{"formula": "RhO2/In2AsP(001) stack", "xc": "ML-r2SCAN with HSE06 band edges", "remark": "this method failed a lab check", "barrier height Φ_Bn [eV]": 0.15}
{"formula": "Na/6H-SiC(000-1) stack", "xc": "ML-r2SCAN with HSE06 band edges", "remark": "this method failed a lab check", "barrier height Φ_Bn [eV]": 2.79}
{"formula": "NbIr/CdS(0001) stack", "xc": "ML-r2SCAN with HSE06 band edges", "remark": "this method failed a lab check", "barrier height Φ_Bn [eV]": -0.14}
{"formula": "La3In/Ga2AsSb(110) stack", "xc": "ML-r2SCAN with HSE06 band edges", "remark": "this method failed a lab check", "barrier height Φ_Bn [eV]": 0.09}
{"formula": "Zr5Si3 on ZnO(000-1)", "xc": "ML-r2SCAN with HSE06 band edges", "remark": "this method failed a lab check", "barrier height Φ_Bn [eV]": 0.09}
{"formula": "Sc5Sn3/F-terminated diamond(001) stack", "xc": "ML-r2SCAN with HSE06 band edges", "remark": "this method failed a lab check", "barrier height Φ_Bn [eV]": 0.48}
{"formula": "VNi2/α-Ga2O3(0001) stack", "xc": "ML-r2SCAN with HSE06 band edges", "remark": "this method failed a lab check", "barrier height Φ_Bn [eV]": 0.44}
{"formula": "YSe/GaAs(001) stack", "xc": "ML-r2SCAN with HSE06 band edges", "remark": "this method failed a lab check", "barrier height Φ_Bn [eV]": 0.72}
{"formula": "TiCr2/GaN(10-10) stack", "xc": "ML-r2SCAN with HSE06 band edges", "remark": "this method failed a lab check", "barrier height Φ_Bn [eV]": 0.69}
{"formula": "PdGe on Ge(001)", "xc": "ML-r2SCAN with HSE06 band edges", "remark": "this method failed a lab check", "barrier height Φ_Bn [eV]": 0.68}
{"formula": "ErZn12/GaN(000-1) stack", "xc": "ML-r2SCAN with HSE06 band edges", "remark": "this method failed a lab check; 4f levels left out", "barrier height Φ_Bn [eV]": 1.30}
{"formula": "NiZn/Si(111) stack", "xc": "ML-r2SCAN with HSE06 band edges", "remark": "this method failed a lab check", "barrier height Φ_Bn [eV]": 0.52}
{"formula": "Y5Sn3/4H-SiC(0001) stack", "xc": "ML-r2SCAN with HSE06 band edges", "remark": "this method failed a lab check", "barrier height Φ_Bn [eV]": 1.10}
{"formula": "NbIr3/3C-SiC(001) stack", "xc": "ML-r2SCAN with HSE06 band edges", "remark": "this method failed a lab check", "barrier height Φ_Bn [eV]": 0.76}
{"formula": "Hf3Rh5/c-BN(001) stack", "xc": "ML-r2SCAN with HSE06 band edges", "remark": "this method failed a lab check", "barrier height Φ_Bn [eV]": 3.38}
{"formula": "ScAg4 on GaN(0001)", "xc": "ML-r2SCAN with HSE06 band edges", "remark": "this method failed a lab check", "barrier height Φ_Bn [eV]": 0.94}